Ca3Ni (Cmmm)
functional: ML-r2SCAN
ħω_p (intraband, unscreened): 3.08 eV

Pd2FeV3 (P4/mmm)
functional: ML-r2SCAN
max. plasma freq.: 4.15 eV

CuCd(SO4)2 (P21/c)
functional: ML-HSE06
estimated minimum direct band gap: 4.06 eV

La4Rb5Si4O16F (I-4)
functional: ML-r2SCAN
estimated band-gap deformation potential dE_g/d ln V: -5.49 eV

Ir6Pd5Mn (I4/mmm)
functional: ML-r2SCAN
Fermi-surface rms average of v_F: 3.10 ×10⁵ m/s

BPaSe4 (C2/m)
functional: ML-r²SCAN+rVV10 shifted to the HSE06 gap
long-wavelength Δn: 0.53

Cr2La6NF (Fm-3m)
functional: ML-r²SCAN+rVV10
mean interband ε″ (800–2500 nm): 34.4

NiCaGeN (P4/nmm)
functional: ML-r2SCAN
net spin moment: 0.000 Bohr magnetons per atom

Ba2Nd2O5 (Pna21), neutral V_Nd center, under neodymium-rich conditions
functional: ML-r2SCAN
remark: 4f moments left out
total moment difference (final − initial): 1.01 Bohr magnetons

Ni7MgPr16Ca8O40 (Cm)
functional: ML-HSE06
optical anisotropy Δn: 0.047

GaSnIr6 (C2/m)
functional: ML-r2SCAN
longitudinal sound velocity: 4.84 km/s

ScIn3 (I4/mmm)
functional: ML-r2SCAN
total solar absorptance of an opaque surface: 31.5 %